Estimates, from a fitted model

For each compound: ML-estimated heat conductivity [W/(cm K)]; ML-estimated θ_D [kelvin]; ML-estimated melting point [K]
ErNaRb2PCl9 0.00490, 168, 685
KYMo2O8 0.0306, 321, 1405
ZnLiF3 0.0365, 464, 1024
Sm2Se2O 0.0185, 253, 1876
CaAl1.5Sc0.5Si2 0.0493, 454, 1383
Dy3NaI9Br 0.00417, 117, 915
In0.3SbGa0.7 0.075, 244, 872
ZnSnP0.28As1.72 0.0248, 287, 1051